Values estimated by a neural network for possibly hypothetical materials (not calculations).

With ML-r2SCAN+rVV10, we obtain for a Pt(001) coating on YF3(010) (remark: this method failed a lab check) a work of separation of 0.44 J/m². With ML-r2SCAN+rVV10, we obtain for a Pd(111) coating on Nb2C(0001) (remark: this method failed a lab check) a work of separation of 5.41 J/m². With ML-r2SCAN+rVV10, we obtain for a RuAl(110) coating on V-terminated V3Si(111) (remark: this method failed a lab check) a work of separation of 4.29 J/m². Calculations on an Os(0001) coating on LaGaO3(120) with ML-r2SCAN+rVV10 (remark: this method failed a lab check) yield a work of separation of 1.61 J/m². With ML-r2SCAN+rVV10, we obtain for a Re(0001) coating on Co-terminated CoSi(111) (remark: this method failed a lab check) a work of separation of 4.33 J/m². With ML-r2SCAN+rVV10, we obtain for a CuPd(110) coating on IrSi(010) (remark: this method failed a lab check) a work of separation of 3.73 J/m². Calculations on a CuZn(110) coating on MgTiO3(10−14) with ML-r2SCAN+rVV10 (remark: this method failed a lab check) yield a work of separation of 0.79 J/m². Calculations on an Ir(001) coating on NiSi2(111) with ML-r2SCAN+rVV10 (remark: this method failed a lab check) yield a work of separation of 4.73 J/m². With ML-r2SCAN+rVV10, we obtain for a W(110) coating on TiB(210) (remark: this method failed a lab check) a work of separation of 5.08 J/m². Calculations on Hf(0001) on NbN(001) (rock salt structure) with ML-r2SCAN+rVV10 (remark: this method failed a lab check) yield a work of separation of 3.45 J/m². Calculations on Cu(001) on LiYF4(101) (scheelite structure) with ML-r2SCAN+rVV10 (remark: this method failed a lab check) yield a work of separation of 0.46 J/m². Calculations on a Co(0001) coating on IrSi(010) with ML-r2SCAN+rVV10 (remark: this method failed a lab check) yield a work of separation of 4.10 J/m².